Machine-learning estimates, not calculations

Task: estimate the surrogate HSE06 result for the nearest-neighbour pair of a single B atom replacing N and Ni at an interstitial site in h-BN [P63/mmc].
Answer: fixed-charge binding energy for B_N(-2) + Ni_i(0) → B_N–Ni_i(-2) 1.63 eV

Task: estimate the estimated HSE06 result for F on O's site next to interstitial vanadium (V, which isn't a vacancy) in HfO2 [Pca21] (remark: shallow levels aren't counted).
Answer: (-3/-4) charge transition level above the VBM 5.85 eV

Q: What does estimated HSE06 give for a complex of substitutional C on the O sublattice and Re in place of one Si atom in α-quartz SiO2?
A: The binding energy (positive if they attract) (C_O(0) + Re_Si(+1) → C_O–Re_Si(+1)) is 2.94 eV.

Q: What does ML-predicted HSE06 give for a nearest-neighbor pair of silicon in place of one oxygen atom and aluminum replacing a zirconium atom in monoclinic ZrO2 (remark: shallow levels aren't counted)?
A: The E(-1/-2) − E_VBM is 3.68 eV.